Estimated by a model fitted to DFT

According to ML-estimated r2SCAN+rVV10, BiTi8O7 (010) [Cmmm] on an AgCu2PS4 (010) [Pmn2_1] substrate (remark: this method failed a lab check: work of separation) has a work of interfacial separation of 1.12 J/m².
At the ML-estimated r2SCAN+rVV10 level, TiAl (101)/rock salt-structured LiCl (001) (remark: this method failed a lab check: a work of adhesion's change between two substrates) shows a work of separation (WoS) of 0.37 J/m².
According to ML-estimated r2SCAN+rVV10, PbTiO3 (110) [Pm-3m] on a TiS3 (001) [P2_1/m] substrate has a work of interfacial separation of 0.34 J/m².
According to ML-estimated r2SCAN+rVV10, P213 CoSi(100) on I-4 Ni3P(110) has a work of interfacial separation of 3.25 J/m².
According to ML-estimated r2SCAN+rVV10, ZrTe2 (0001) [P-3m1] on a Zr5Si3 (0001) [P6_3/mcm] substrate has a work of interfacial separation of 1.7 J/m².
According to ML-estimated r2SCAN+rVV10, SrO (100) [Fm-3m] on an Ag2O3 (010) [Fdd2] substrate has a work of interfacial separation of 1.91 J/m².
According to ML-estimated r2SCAN+rVV10, As (0001) [R-3m] on a MoS2 (0001) [P6_3/mmc] substrate (remark: this method failed a lab check: work of separation) has a work of interfacial separation of 0.33 J/m².
According to ML-estimated r2SCAN+rVV10, ScPt (110) [Pm-3m] on a NdSb (100) [Fm-3m] substrate has a work of interfacial separation of 1.52 J/m².
At the ML-estimated r2SCAN+rVV10 level, YGe3 (001) [Cmcm] on a V3Sn (111) [Pm-3n] substrate shows a work of interfacial separation of 3.39 J/m².
At the ML-estimated r2SCAN+rVV10 level, Fm-3m Pt(110) on Fd-3m Ag2MoO4(110) (remark: this method failed a lab check: work of separation) shows a work of interfacial separation of 1.86 J/m².
At the ML-estimated r2SCAN+rVV10 level, HfRu (100) [Pm-3m] on a SrZnO2 (100) [Pnma] substrate (remark: this method failed a lab check: work of separation) shows a work of interfacial separation of 2.23 J/m².
According to ML-estimated r2SCAN+rVV10, Zn2SnO4 (010) [Imma] [spinel (110)] on a CuAlO2 (01-12) [R-3m] substrate has a work of interfacial separation of 1.4 J/m².
According to ML-estimated r2SCAN+rVV10, SrSnO3 (001) [Pnma] on a LiZnP (110) [F-43m] substrate has a work of interfacial separation of 1.51 J/m².
At the ML-estimated r2SCAN+rVV10 level, Nb3Au (110) [Pm-3n] on an YGe (010) [Cmcm] substrate shows a work of interfacial separation of 3.18 J/m².
According to ML-estimated r2SCAN+rVV10, K3OI (100) [Pm-3m] on an InAs (100) [F-43m] substrate has a work of interfacial separation of 1.14 J/m².
At the ML-estimated r2SCAN+rVV10 level, V3B4 (001) [Immm] on a LiZn (110) [Fd-3m] substrate shows a work of interfacial separation of 2.78 J/m².